ZnMn2S4 (space group Fd-3m, #227)
functional: ML-r2SCAN
remark: without LO-TO splitting
top zone-centre optical mode: 359 cm⁻¹

LiMgTaO4 (space group P4122)
functional: ML-r2SCAN
remark: without LO-TO splitting
top zone-centre optical mode: 828 cm⁻¹

FeSb2O5 (space group Cmcm, #63)
functional: ML-r2SCAN+U
remark: without LO-TO splitting
top zone-centre optical mode: 722 cm⁻¹

copper diselenide (space group P63/mmc, #194)
functional: ML-r2SCAN+rVV10
remark: without LO-TO splitting
top zone-centre optical mode: 258 cm⁻¹

Ca2Ta2O7 (space group P21)
functional: ML-r2SCAN
remark: without LO-TO splitting
top zone-centre optical mode: 912 cm⁻¹

Ba3HfZr2O9 (space group P-3m1, #164)
functional: ML-r2SCAN
remark: without LO-TO splitting
top zone-centre optical mode: 800 cm⁻¹

Fr10Zn3Cd2Te10 (space group P31m, #157)
functional: ML-r2SCAN+rVV10
remark: without LO-TO splitting
top zone-centre optical mode: 188 cm⁻¹

Na2CaThF8 (space group I-4m2, #119)
functional: ML-r2SCAN
remark: without LO-TO splitting
top zone-centre optical mode: 463 cm⁻¹

CsDyMgSe3 (space group Cmcm, #63)
functional: ML-r2SCANh
remark: without LO-TO splitting
top zone-centre optical mode: 325 cm⁻¹

C2H5CdN3O5Se (space group P-1, #2)
functional: ML-r2SCAN+rVV10
remark: without LO-TO splitting
top zone-centre optical mode: 3619 cm⁻¹

Ba3ScInSb4 (space group Fmm2, #42)
functional: ML-r2SCAN+rVV10
remark: without LO-TO splitting
top zone-centre optical mode: 233 cm⁻¹

Sr2TaNbN2O4 (space group Fddd, #70)
functional: ML-r2SCAN
remark: without LO-TO splitting
top zone-centre optical mode: 950 cm⁻¹

Dy3Ag3As4 (space group I-43d, #220)
functional: ML-HSEsol
remark: without LO-TO splitting
top zone-centre optical mode: 201 cm⁻¹

MgY2Se4 spinel
functional: ML-r2SCAN
remark: without LO-TO splitting
top zone-centre optical mode: 269 cm⁻¹

CaLaZn3Cu4Au3 (space group C2/m, #12)
functional: ML-r2SCAN
remark: without LO-TO splitting
top zone-centre optical mode: 223 cm⁻¹

In4GaCo3F24 (space group C2/c, #15)
functional: ML-r2SCAN
remark: without LO-TO splitting
top zone-centre optical mode: 662 cm⁻¹